Estimates, from a fitted model

Columns: ML-estimated hardness [gigapascals]; ML-estimated formation enthalpy [eV/at.]; ML-estimated average atomic volume [Å³ per atom]; ML-estimated Young modulus [GPa]; ML-estimated melting temperature T_m [K]
Zr₀.₈₉Cr₀.₁₁B₂ (P6/mmm, hexagonal) 22.6, -0.97, 10.04, 486, 3100
Zr₃GeC₂ 4.12, -1.02, 15.05, 282, 2665
Li5GaGe0.8B1.2 4.28, -0.27, 14.21, 82, 1037
AgPrS₂ 1.54, -1.55, 22.4, 72, 1533
Ta0.43Zr0.57Co2 11.8, -0.32, 13.44, 235, 1750
AsIO 1.37, -0.77, 25.3, 29.8, 585
CaHfTiTaNbC5 22.7, -0.78, 12.19, 369, 2865
ScNi₃O₀.₂₅C₀.₇₅ 7.8, -0.57, 11.55, 193, 1589
AsEu₀.₇₈Yb₀.₂₂ 3.38, -1.36, 26.4, 75, 1807
CeAg₆P₃ 2.30, -0.32, 18.48, 77, 1241
BaNa₂GeO₃S 3.05, -2.16, 17.48, 69, 1406
V0.28Ta0.72B2 29.4, -0.68, 8.60, 561, 3126
K2La2TbTl9S10 1.01, -1.12, 28.5, 36.8, 1123
Ti₁₇Ge₃₁ 5.9, -0.50, 15.90, 210, 1452
BaTe6 0.83, -0.55, 36.0, 31.9, 822
GeCl₂ (germanium(II) chloride) 0.60, -0.91, 26.0, 22.8, 415
Ru₀.₈₀₁Ti₀.₀₈₉Os₀.₀₈Ir₀.₀₃As₂ 9.3, -0.40, 16.75, 220, 1505
Ho2W2C3 10.9, -0.46, 14.40, 249, 2439
S₁.₈₉RuTe₀.₀₆ 17.5, -0.68, 14.96, 301, 1860
CrMnFeCoS 4.31, -0.38, 12.62, 176, 1351
Al₁₀Fe₃V₁₆ 6.1, -0.27, 13.91, 206, 1634
AlOMo 9.5, -1.49, 12.31, 272, 1948
Rh₀.₉₈Ir₀.₀₂ (Fm-3m, cubic) 0.99, 0.01, 13.79, 372, 2175
Ga₀.₁₅Al₀.₈₅N 17.2, -1.51, 10.60, 304, 2453
Ta₀.₄₅W₀.₅₅C (Fm-3m, cubic) 15.8, -0.35, 10.61, 491, 3136
YMoTa₄ 5.8, -0.03, 19.58, 154, 2201
CuTe4Si2Ag 2.40, -0.14, 27.5, 47.5, 865
Cu₃PPt₄ 3.97, -0.26, 13.61, 163, 1382
ScAl₂.₈₅Fe₀.₁₅C₃ 10.6, -0.51, 11.62, 287, 2145
Ti₃Sn 6.1, -0.38, 17.93, 119, 1765
Ir₂In₇MoSi 4.02, -0.23, 20.2, 118, 1232
Cr₆P 10.6, -0.24, 11.82, 270, 1695